Machine-learning estimates, not calculations

Calculations on cubic Mo(110) grown on cubic MgSc2S4(110) with ML-estimated r2SCAN+rVV10 (remark: this method failed a lab check: work of separation) yield a work of separation of 1.82 J m-2.
Calculations on cubic Al(110) grown on rhombohedral Ni3C(10-14) with ML-estimated r2SCAN+rVV10 yield a work of separation of 4.56 J m-2.
Calculations on orthorhombic Y3Ge5(001) grown on hexagonal PtSb(10-10) with ML-estimated r2SCAN+rVV10 yield a work of separation of 1.53 J m-2.
Calculations on cubic BaMoO3(100) grown on cubic CuCl(110) with ML-estimated r2SCAN+rVV10 (remark: this method failed a lab check: work of separation) yield a work of separation of 0.84 J m-2.
With ML-estimated r2SCAN+rVV10, we obtain for tetragonal NbPd3(112) grown on monoclinic Pt3Si(110) a work of separation of 3.93 J m-2.
Calculations on rhombohedral RbNdSe2(10-14) grown on tetragonal HgCdTe2(112) [zincblende (110)] with ML-estimated r2SCAN+rVV10 yield a work of separation of 0.37 J m-2.
Calculations on hexagonal Pm(0001) grown on cubic Nb3Pt(111) with ML-estimated r2SCAN+rVV10 yield a work of separation of 3.49 J m-2.
Calculations on rhombohedral Bi3Se4(0001) grown on trigonal CaI2(0001) with ML-estimated r2SCAN+rVV10 (remark: this method failed a lab check: work of separation) yield a work of separation of 0.23 J m-2.
Calculations on hexagonal PdTe(0001) grown on cubic InP(111)B with ML-estimated r2SCAN+rVV10 (remark: this method failed a lab check: work of separation) yield a work of separation of 1.87 J m-2.
With ML-estimated r2SCAN+rVV10, we obtain for Fm-3m La(111) on P6/mmm LaGa2(0001) a work of separation of 2.71 J m-2.
Calculations on cubic Nb(100) grown on hexagonal InGaO3(10-12) with ML-estimated r2SCAN+rVV10 (remark: this method failed a lab check: work of separation) yield a work of separation of 3.4 J m-2.
With ML-estimated r2SCAN+rVV10, we obtain for tetragonal PdHg(101) grown on tetragonal ZrO2(101) (remark: this method failed a lab check: work of separation) a work of separation of 0.68 J m-2.
With ML-estimated r2SCAN+rVV10, we obtain for Pm-3m RuAl(110) on F-43m TmNiSb(100) (remark: this method failed a lab check: work of separation) a work of separation of 2.81 J m-2.
Calculations on cubic SmRh(111) grown on cubic Al(111) with ML-estimated r2SCAN+rVV10 yield a work of separation of 3.45 J m-2.
Calculations on TiAl-terminated antiperovskite-structured Ti3AlN(001) with a CuPd(110) overlayer with ML-estimated r2SCAN+rVV10 (remark: this method has passed no lab check, and failed one on pairs that react) yield a work of separation of 3.81 J m-2.
Calculations on Fd-3m NdPt2(110) on Pnma Ca3AsN(100) with ML-estimated r2SCAN+rVV10 (remark: this method failed a lab check: work of separation) yield a work of separation of 1.77 J m-2.